Machine-learning estimates for real and hypothetical materials (not calculations).

formula & symmetry & functional & density [g/cm3] \\
\hline
Cr2InCu9F27 & C2 & ML-r2SCAN+U & 4.68 \\
Sc3Fe9Ag9C2 & P-6 & ML-r²SCAN & 7.86 \\
K2Cu(TeO3)Cl2 & P-1 & ML-r2SCAN+rVV10 & 3.39 \\
CuSb2Te4 & C2/m & ML-r2SCAN+rVV10 & 6.54 \\
Al9Pt10Rh5 & Pm & ML-r²SCAN & 13.2 \\
Zn(OH)Cl & R-3m & ML-HSE06+D3 & 3.57 \\
MgAu3Cu2 & Pmmn & ML-r²SCAN & 13.3 \\
Cs2K5AlAs2 & C2/m & ML-r²SCAN & 2.07 \\
La3Zr2ScAl3 & Ama2 & ML-r²SCAN & 5.18 \\
HgCdSeS & R3m & ML-HSE06+D3 & 6.74 \\
Y4AuGa3 & Pmm2 & ML-r²SCAN & 6.57 \\
MgSiN2 & R-3m & ML-r²SCAN & 3.97 \\